{"compound": "YRh2P2", "space_group": "P4/nmm", "system": "(101) surface plane", "method": "ML-DFT (r2SCAN)", "WF [eV]": 3.5}
{"compound": "Sm5Nb2Al3Cr3", "space_group": "I4/mcm", "system": "(101) surface plane", "method": "ML-DFT (r2SCAN)", "WF [eV]": 3.3}
{"compound": "ErNbIr6", "space_group": "P4/mmm", "system": "(201) surface plane", "method": "ML-DFT (r2SCAN)", "WF [eV]": 4.4}
{"compound": "Rh3PdSb2", "space_group": "Pmc2_1", "system": "(010) surface plane", "method": "ML-RPBE", "WF [eV]": 4.5}